HfSiS/α-In2Se3 monolayer (tetrahedral In down); ML-r2SCAN+rVV10 with HSE06 band edges (remark: this method failed a lab check); Schottky barrier Φn 0.7 eV
AlTiTaN4 in I4/mmm; ML-DFT-r2SCAN; free-carrier plasma frequency 1.6 eV
SrSm2S4O3 in Aea2; ML-r2SCAN and r2SCAN+rVV10; clamped-ion dielectric permittivity ε(∞) 5.0
Ca2N/α-In2Se3 monolayer (tetrahedral In down); ML-r2SCAN+rVV10 with HSE06 band edges (remark: this method failed a lab check); Schottky barrier Φn 0.3 eV
cubic ScNiSb(100)/tetragonal Cs2HgO2(001) stack; ML-r2SCAN+rVV10 with HSE06 band edges; valence band offset Ev(ScNiSb) − Ev(Cs2HgO2) 2.0 eV
film of tetragonal W5Si3(110) on FeB-type ZrGe(001); ML-r2SCAN+rVV10 (remark: this method failed a lab check); interface separation energy 3.3 J m⁻²
Rb3SnMo2F13 in P-1; ML-DFT-HSE06; clamped-ion dielectric permittivity ε(∞) 2.2
Mg8Sn8Nb15O in C2; ML-HSEsol; predicted energy band gap 0.0 eV
non-crystalline Ge27Sb35Se38; ML-r2SCAN+rVV10 (remark: a learned potential made the glass); gravimetric density 5.3 g/cm3
ordered Ga0.25Al1.75O3 in R-3, Cs incorporated on the Ga sublattice; an ML model of the study of a defect (r2SCAN, against HSE06's band edges, with one trapped carrier's self-interaction removed) (remark: further charges may be stable); mid-gap defect formation energy in the most favourable chemical-potential limit 6.5 eV
AgPbHgZnI6 in C2; ML-DFT-r2SCAN; ε∞ (r2SCAN) 5.3
CaThP2 in I41/amd; ML-r2SCAN+rVV10; static dielectric constant κ 30
Bi2Ge3O9 in P6_3/m, S incorporated on the Bi sublattice; ML-DFT-HSE06 (remark: further charges may be stable); donor level (+/0) above Ev 2.4 eV
Ga4GeSb2Te in I-4; ML-DFT-r2SCAN; ΔEf -0.2 eV/atom
La2Zn5Si3 in P4mm; ML-DFT-r2SCAN; ΔEf -0.5 eV/atom
C9H13N3O3 in P-1; ML-r2SCAN+rVV10; K0 15 GPa
Hf2O(NbO4)2 in Cmce; ML-DFT-r2SCAN; static dielectric constant κ 17
SrMg5Al2 in Immm; ML-DFT-r2SCAN; predicted energy band gap 0.0 eV
non-crystalline Co47B50Nb3; ML-DFT-r2SCAN (remark: a learned potential made the glass; the modulus is about 15% above a fully relaxed glass's); modulus of elasticity 235 GPa
non-crystalline Ge42Si8Se50; ML-r2SCAN+D3 (remark: a learned potential made the glass); E_form -0.1 eV/atom
Ba2Ni2Zn in Immm; ML-DFT-r2SCAN; ΔEf 0.0 eV/atom
KLuMg6Se4S4 in P-3m1, native Se interstitial, in the growth that favours it most; ML-r2SCAN with HSE06 band edges (remark: further charges may be stable); defect formation energy E^f for a mid-gap Fermi level 2.0 eV
Zn2W3O8 in P-1; ML-HSE06 with spin-orbit coupling where it matters, averaged at 300 K, over all directions; direction-averaged hole mass from HSE06 3 m0
P63mc BeO(10-10) on Pna21 ZnGeN2(010); ML-r2SCAN+rVV10 with HSE06 band edges; valence band offset Ev(BeO) − Ev(ZnGeN2) -2.0 eV
CdBeO2 in I-42d; ML-DFT-r2SCAN; mh 1.8 m0
PbHfO3–PbTiO3 heterointerface, pseudomorphic on BaSnO3(001); an ML model of a dielectric-dependent hybrid+SOC (remark: this method failed a lab check); conduction band offset Ec(PbTiO3) − Ec(PbHfO3) -0.8 eV
Ba2GeO4 in I4/mmm; ML-DFT-r2SCAN; static dielectric constant κ 18
RhBi2 contact to H-terminated diamond(100); ML-DFT-r2SCAN; interfacial energy per unit area (γ_int) 0.8 J m⁻²
TiTeO3(105) in Pnma, from the bulk band edges; ML-DFT-HSE06; ionization potential 5.6 eV
ordered CdGe0.5Sn0.5As2 in I-4, Zr incorporated on the Cd sublattice, in the growth that favours it most; ML-r2SCAN with HSE06 band edges (remark: further charges may be stable); defect formation energy E^f for a mid-gap Fermi level 1.8 eV
Lu6In5BO18 in Cm, antisite In on the B sublattice; ML-DFT-HSE06 (remark: further charges may be stable); acceptor level (0/−) above Ev 3.6 eV
Na3Ti3MoO8 in R-3m; ML-r2SCAN+U; ΔEf -2.7 eV/atom